ML-r²SCAN gives cubic HgTb (#221) a formation enthalpy of -0.6 eV per atom.